These calculated values have been blurred a little, so none is exact

When the O vacancy paired with a vacancy left by a missing O atom at nearest-neighbour distance in polar orthorhombic HfO2 (space group Pca21) is calculated with approximate HSE06, the transition level above valence band (+1/0) is 4.44 eV.